Learned estimates of DFT results for materials that may not exist.

Calculations on P4/mmm FePt(100) on I-42m Ag2ZnSnS4(103) with ML-r²SCAN+rVV10 with HSE06 band edges (remark: this method failed a lab check) yield a φBn of 0.47 eV. Calculations on Fm-3m ThP(100) on P42/mnm MnO2(100) with ML-r²SCAN+rVV10 with HSE06 band edges (remark: this method failed a lab check) yield a φBn of 0.21 eV. Calculations on a film of C49 ZrSi2 (021) on antifluorite Mg2Si (110) with ML-r²SCAN+rVV10 with HSE06 band edges (remark: this method failed a lab check) yield a φBn of -0.01 eV. With ML-r²SCAN+rVV10 with HSE06 band edges, we obtain for a film of cubic TiN (100) on orthorhombic Si2N2O (010) (remark: this method failed a lab check) a φBn of 3.82 eV.